Estimates, from a fitted model

# ML-estimated band gap [electron volts]; ML-estimated high-frequency dielectric constant; ML-estimated Debye temperature Θ_D [K]
AgGaCa2Te4 = 1.3 7.6 170
DySnSBr5 = 2.4 4.23 140
Cd3Cr11CsSe12S8 = 1.1 8.3 260
Na3GdF6 = 8.7 1.93 360
LiSmGeSe4 = 2.0 6.5 220
CsAl0.25Ga0.75Se3 = 2.1 4.77 150
Pb2Ta2O7 = 3.2 5.7 320
Mg0.89Ca0.11O = 7.3 3.07 850
EuV2SbSe8 = 0.56 12.3 180
Nb2Na3PSe11 = 1.6 6.3 180
MoS1.92Se0.08 = 1.8 12.5 310
Ga5KTe12Zn4 = 1.6 7.8 180
Mo0.4Ti0.6S2 = 0.57 18.2 320
Be0.97Cr0.03F2 = 6.1 1.67 450
Na3ZnRh0.08B4.92O10 = 2.7 2.39 440
SnGaKTe4 = 1.1 7.4 140